compound & symmetry & theory & resistivity–mean free path product along the worst axis [×10⁻¹⁶ Ω m²] \\
\hline
Ni3Co3O8 & R-3m & ML-DFT-r2SCAN & 52 \\
Zn$_8$AgPd$_4$ & Pmm2, No. 25 & ML-DFT-r2SCAN & 19 \\
Rh$_{24}$Ga$_6$Ca$_6$SrBa & Pmma, No. 51 & ML-DFT-r2SCAN & 47 \\
Rh$_2$ZrY & P4/mmm, No. 123 & ML-DFT-r2SCAN & 11 \\
Ni4MoAgIn2 & R-3m & ML-DFT-r2SCAN & 19 \\
NiCa$_2$Ge$_3$ & Fmmm, No. 69 & ML-DFT-r2SCAN & 39 \\
Si3Fe7Al2 & R-3m & ML-DFT-r2SCAN & 45 \\
Al$_2$InPt$_9$ & P4/mmm, No. 123 & ML-DFT-r2SCAN & 14 \\
Zn$_5$Ni$_5$Ce$_2$ & Pmmm, No. 47 & ML-DFT-r2SCAN & 20 \\
Al$_3$RhZr$_3$Si$_2$ & P-62m, No. 189 & ML-DFT-r2SCAN & 25 \\
Sn2Pd3Co6 & P-62m & ML-DFT-r2SCAN & 18 \\
Zn$_2$Ag$_2$FeMnTa$_2$ & P-4m2, No. 115 & ML-DFT-r2SCAN & 28 \\